All values below are estimates from a machine-learned model of what the named method would give, not calculations or measurements. Some random noise has been added.

In the ML-estimated r2SCAN description of the Ir(111)/fluorite-type CeO2(111) junction incorporating a sheet density of 5.6e14 Cl atoms per cm² (remark: not checked against measurements), the relaxed separation work (lower of the values for leaving the impurity on the film or on the substrate) is about 0.2 J/m2.
The value we adopt for the ML-estimated r2SCAN separation energy per unit area (after relaxation, impurity kept on the side that minimizes the energy) of Cu(111) deposited over 10.5 O atoms per square nanometre on MoSi-ended A15-type Mo3Si(001) (remark: not checked against measurements) is 0.9 J/m2.
Based on ML-estimated r2SCAN+rVV10, the relaxed work of separation (cost per unit area of detaching the film, with the impurity on the more favourable face) for ε-TaN-type TaN(10-11) covered first with 1.00 ML of B and then with Sn(100) (remark: this method has passed no lab check, and failed one on pairs that react) is estimated at 1.09 J/m².
What does ML-estimated r2SCAN+rVV10 give for the interfacial work of separation of Ni(111)/Ga2O3(0001) (corundum structure) with N at 0.15 monolayer coverage between film and substrate (remark: this method failed a lab check: a work of adhesion's change between two substrates)? 1.0 J/m².
The ML-estimated r2SCAN+rVV10 result for the interfacial work of separation of Ag(001) on Ta-ended ε-TaN-type TaN(0001) with Ti at 1/2 monolayer coverage between them (remark: this method has passed no lab check, and failed one on pairs that react) is 3.41 J/m².
Evaluating the relaxed work of separation (impurity left on the energetically preferred surface) for Ta(110)/Ta2O5(100) (B-type pentoxide structure) with Cl at a dose of 1.0e15 cm^-2 between film and substrate (remark: not checked against measurements) with ML-estimated r2SCAN gives 0.1 J/m2.
